Estimates, from a fitted model

ordered K0.5Cs0.5Cl has an ML-estimated elastic constant c44 of 5.5 GPa at room temperature.